ML estimates (not first-principles results).

At the ML-r²SCAN and r²SCAN+rVV10 level, GeSbF<sub>5</sub> in P1 shows a static k value of 12.1.
At the ML-r²SCAN+U, with HSE06's ε∞ level, LaBi<sub>4</sub>Ga<sub>5</sub>O<sub>15</sub> in P1 shows a static k value of 44.6.